Properties predicted by machine learning for materials that may not exist (not first-principles results).

We ran ML-r²SCAN+rVV10 on HgBr2 (#12) and found that its bulk modulus is 15.5 GPa.

When a neutral vacancy on the strontium sublattice in SrZnGe (#194) (Sr-rich chemical potentials) is calculated with ML-r2SCAN meta-GGA, the defect formation energy is 3.07 eV.

We ran ML-r2SCAN meta-GGA on SmUAg4PO9 (#62) (remark: 4f levels left out) and found that its predicted band gap is 1.26 eV.

We ran ML-r²SCAN+rVV10 on Cd3SnBr2 (#71) and found that its shear modulus is 9.1 GPa.

When Ba2BN2Cl (#166) is calculated with ML-r²SCAN+rVV10, the mean electron mass is 0.56 m_e.

We ran ML-r²SCAN+D3 on a-Ga17S83 (at.%) (remark: a learned potential made the glass) and found that its formation energy is -0.17 eV/atom.

We ran ML-r2SCAN meta-GGA on the a-SiO2/a-HfO2 interface with Y–Be oxide interlayer (cation ratio 75:25) (remark: a learned potential made the glass; this method failed a lab check; the HfO2 is largely crystalline) and found that its threshold shift is -0.304 V.

When IrSn2 on GaN(10-10) is calculated with ML-r2SCAN meta-GGA, the interface energy is 1.72 J/m².